Surrogate-model predictions

ZrTe2(0001) [P-3m1]/Cu3Ge(001) [Pmmn] interface
functional: ML-estimated r2SCAN+rVV10
work of separation: 0.77 J m⁻²

Fm-3m ZrO2(111) on R-3m RbHoO2(0001)
functional: ML-estimated r2SCAN+rVV10
work of separation: 0.27 J m⁻²